Estimated by a model fitted to DFT

When the 1NN complex of one N atom in place of a host P atom with an extra Be atom between lattice sites in zinc-blende GaP (F-43m) is calculated with ML-predicted HSE06, the fixed-charge binding energy for N_P(0) + Be_i(+2) → N_P–Be_i(+2) is 0.36 eV.

We ran surrogate HSE06 on a vacancy on the W sublattice as a nearest neighbour of one Zr atom in place of a host W atom in 2H-WSe2 (remark: shallow levels aren't counted) and found that its thermodynamic charge transition level (-2/-3) from the valence band is 1.29 eV.

When Sn interstitial in charge state +2 in Al2O3 (θ-phase) is calculated with ML-r2SCAN, the rate-limiting migration barrier is 1.23 eV.

We ran ML-predicted HSE06 on a single Te atom replacing O adjacent to Si at a site normally held by Hf in baddeleyite-type HfO2 and found that its energy lowering upon pairing, Si_Hf(0) + Te_O(+8) → Si_Hf–Te_O(+8) is 2.84 eV.

We ran ML-HSE06 on a Cr interstitial beside a Si vacancy in α-quartz SiO2 (remark: shallow levels aren't counted) and found that its +1/0 level, VBM-referenced is 2.83 eV.

When one Si atom in place of a host O atom next to O on the Hf sublattice in Hf0.5Zr0.5O2 in hafnia's polar orthorhombic form, with Hf and Zr in alternate (001) planes is calculated with surrogate HSE06, the binding energy with the Fermi level at mid-gap is 5.44 eV.

We ran ML-r2SCAN on Bi migration by the vacancy mechanism in Mo (Im-3m) (bcc, on Mo's site, paired with a vacancy of Mo) and found that its rate-limiting migration barrier is 1.77 eV.

When the Sn_Zn-Zn_i pair in wurtzite ZnO (P63mc) is calculated with ML-HSE06, the binding energy with pair and constituents neutral is 0.05 eV.

We ran estimated r2SCAN on Cl on interstitial sites in the +3 charge state in SiC (3C) and found that its diffusion barrier is 2.65 eV.

We ran estimated HSE06 on K on Si's site next to interstitial H in hafnon (HfSiO4) (remark: shallow levels aren't counted) and found that its +1/0 charge-state transition energy above the VBM is 1.19 eV.

When Sn on Ca's site next to a vacancy of F in alpha-CaF2 is calculated with ML-predicted HSE06 (remark: shallow levels aren't counted), the CBM-referenced depth of ε(+3/+1) is 4.85 eV.

When the nearest-neighbour configuration of Si at an interstitial site and an interstitial Si atom in c-Si is calculated with ML-HSE06 (remark: shallow levels aren't counted), the CBM-referenced depth of ε(+1/0) is 0.77 eV.

We ran ML-estimated HSE06 on the O vacancy as a nearest neighbour of substitutional Sc on the Sn site in rutile SnO2 (P42/mnm) and found that its pair binding energy (Sc_Sn(0) + v_O(+2) → Sc_Sn–v_O(+2)) is 0.61 eV.

We ran ML-r2SCAN on La_i in the +3 charge state in WS2 (bulk 2H) and found that its migration barrier is 1.47 eV.

When an interstitial Na atom next to substitutional C on the Ga site in wurtzite GaN (P63mc) is calculated with ML-HSE06, the fixed-charge binding energy (q = 0) is 0.99 eV.

We ran estimated DFT-HSE06 on the complex formed by F in an interstitial position and vanadium in an interstitial position in cubic diamond (C) (remark: shallow levels aren't counted) and found that its transition level above valence band (+1/0) is 2.97 eV.